orthorhombic TiV2O4 (#74), (011) surface plane
functional: ML-r²SCAN+U
surface energy: 1.52 J/m2

Ir2O3 (R-3c)
functional: ML-DFT (PBEsol)
electronic permittivity: 14.7